Estimated by a model fitted to DFT

When the first-neighbour pair formed by K at an interstitial site and K at an interstitial site in α-quartz SiO2 (space group P3221) is calculated with ML-predicted HSE06 (remark: shallow levels aren't counted), the +2/0 thermodynamic level (from VBM) is 5.05 eV. We ran surrogate r2SCAN on Br migration by the interstitial mechanism in Al2O3 (space group C2/m) (θ-phase, charge +3) and found that its migration enthalpy is 1.06 eV. When one Ti atom in place of a host Hf atom immediately neighbouring As substituting for Hf in monoclinic HfO2 is calculated with surrogate HSE06 (remark: shallow levels aren't counted), the E(+1/-1) − E_VBM is 3.29 eV. We ran ML-predicted r2SCAN on interstitial In in charge state +1 in SiC (3C) and found that its kinetic barrier to long-range diffusion is 2.31 eV. We ran ML-predicted r2SCAN on Ni in interstitial configuration carrying total charge +1 in AlAs (zinc-blende) and found that its migration barrier is 0.33 eV. When Zr on the Zn site next to Zr in place of one Zn atom in zinc-blende ZnS is calculated with ML-predicted HSE06 (remark: shallow levels aren't counted), the ε(+1/0) referenced to the valence band edge is 2.3 eV. We ran surrogate HSE06 on B on La's site next to Zr on Al's site in rhombohedral LaAlO3 and found that its neutral-state association energy is 1.41 eV. When Ti replacing an Y atom beside a Hf atom occupying an Y site in cubic Y2O3 is calculated with ML-estimated HSE06 (remark: shallow levels aren't counted), the transition level above valence band (-1/-2) is 5.66 eV.